a (2 1 0)-oriented Ca4InO5 surface (I4/m) was studied in ML-RPBE, where its E_ads(O) from RPBE equals 0.6 eV.